ML-r2SCAN+rVV10 with HSE06 band edges gives Pnnm Bi2O2S(021) on Fm-3m Cs2SnCl6(111) a valence band offset E_v(Bi₂O₂S) − E_v(Cs₂SnCl₆) of 2.8 eV.
an ML model of the study of a defect (r2SCAN+rVV10, against HSE06's band edges) predicts that interstitial H (Hᵢ) in monoclinic Hg₂CdTe₃ [Cc, #9] (remark: further charges may be stable) has a defect formation energy for a midgap Fermi level, minimized over the allowed atomic chemical potentials of 1.3 eV.